tetragonal Li3Na3Sb2S8 (P-421c)
functional: ML-r2SCAN+rVV10
predicted energy band gap: 2.49 eV

monoclinic Bi2YSbO6 (P2/c)
functional: ML-r2SCAN+U
remark: without LO-TO splitting
ω_max(Γ): 642 cm⁻¹